# Estimates from a network trained on simulations for possibly hypothetical materials (not first-principles results)

Task: estimate the ML-HSE06 result for Rb14In4O13 (space group P2_1/c, No. 14).
Answer: predicted band gap 3.06 eV

Q: What does ML-HSE06 give for Ca3Al2Hf3O12 (space group C2, No. 5)?
A: The predicted band gap is 6.31 eV.